a-Co0.62Zr0.22Nb0.16 was studied in ML-r²SCAN (remark: a learned potential made the glass; the modulus is about 15% above a fully relaxed glass's), where its Young's modulus equals 123 GPa.